Surrogate-model predictions

wurtzite GaN in P63mc, Nb on Ga's site next to O on N's site
functional: ML-estimated hybrid DFT (HSE06)
remark: shallow levels aren't counted
(2+/+) charge transition level below the CBM: 1.26 eV

diamond cubic Si, complex of a K interstitial defect and a lattice vacancy (K_i–Vac_Si)
functional: estimated hybrid DFT (HSE06)
complex binding energy for Fermi level at the conduction band minimum (energy cost of separating the pair): 1.59 eV